V2CdLiCsO7 (#26) was studied in ML-DFT (r2SCAN), where its effective mass of electrons equals 8.3 m₀.
Within ML-r2SCAN with hybrid band edges, Be0.6Si0.4O1.4 deposited on GaN (remark: a learned potential made the glass; this method failed a lab check) is found to have a conduction-edge offset (Be0.6Si0.4O1.4 minus GaN) of 3.80 eV.
Ni on Cu's site in BaCu2Se2 (P-3m1) was studied in ML-hybrid DFT (HSE06) (remark: further charges may be stable), where its (0/-) acceptor level above the valence band equals 1.37 eV.
the Sn(100)/1L SnSe junction was studied in ML-r2SCAN+rVV10 with HSE06 band edges (remark: this method failed a lab check), where its n-SBH equals 0.72 eV.
melt-quenched amorphous Ga49Sb16Te35 (at.%) was studied in ML-r2SCAN+rVV10 (remark: a learned potential made the glass), where its E-modulus equals 44.3 GPa.
a fcc Rh(110)/cubic PbSe(110) stack was studied in ML-r2SCAN+rVV10 with HSE06 band edges (remark: this method failed a lab check), where its n-SBH equals -0.11 eV.
Within ML-r2SCAN+rVV10 with HSE06 band edges, X1-La2SiO5(010) on top of fluorite CaF2(111) is found to have a VBM of La2SiO5 relative to CaF2 of 2.76 eV.
Within ML-r2SCAN+rVV10, Au(001) on B-ended AlB2(0001) (aluminium diboride structure) (remark: this method failed a lab check) is found to have a W_sep of 2.55 J/m2.
melt-quenched amorphous Nb2O5–Y2O3–ZrO2 (41.5 mol% Nb2O5, 21.1 mol% Y2O3, 37.4 mol% ZrO2) was studied in ML-DFT (r2SCAN) (remark: a learned potential made the glass), where its zero-frequency dielectric constant equals 22.5.
A dilute Rh dopant in Ge (#194) was studied in ML-DFT (r2SCAN), where its dissolution energy from the elemental solute equals 0.16 eV.
Mg2SiO4 (#227) was studied in ML-DFT (r2SCAN), where its εs equals 7.6.
The (10-10) face of Ni12La2As7 (#174) was studied in ML-RPBE, where its H adsorption energy (RPBE) equals -0.50 eV.
Within ML-DFT (r2SCAN), melt-quenched amorphous La58C34H8 (at.%, 2.273 g/cm3) (remark: a learned potential made the glass) is found to have a zero-frequency dielectric constant of 18.8.
Within ML-DFT (r2SCAN), Mg11InP9 (Iba2) is found to have an effective mass of electrons of 0.65 m₀.
Within ML-DFT (r2SCAN), the GaAs(100)/VNi2 interface is found to have an interface energy E_int of 1.00 J/m2.
Within ML-DFT (r2SCAN), the (110) face of ScBa2O3Br (#129) is found to have an E_surf of 0.72 J/m2.